Estimates, from a fitted model

For each compound: ML-estimated band gap [eV]; ML-estimated formation enthalpy per atom [eV atom⁻¹]
AgSbPbSe3 0.76 -0.31
H2SnTeO6 3.75 -1.3
YRh0.15Ni0.85Sb 0.26 -1.0
Al4SnS4 1.86 -0.9
La0.9Ce0.1P3O9 (C2221) 7.61 -2.9
PbAsO2F (I4/mmm) 3.37 -1.6
CsTb2AgSe4 1.73 -1.7
In2Bi3Se7F 0.92 -0.62